Crystal; Symmetry; Functional; Result
Rb4Zn2AgCl9; P1; ML-r²SCAN; c-axis hole effective mass 5.9 m0
Co52Ni3Rh9; Immm; ML-r²SCAN; solar-weighted absorptance of an optically thick sample 31.4 %
Eu3Hf2Pd6Rh4(101) surface; Imm2; ML-r²SCAN; isotropic surface stress f (tensile positive) 1.69 N/m
Y2AgSe; Cmcm; ML-r²SCAN+rVV10; ε′(633 nm) -4.6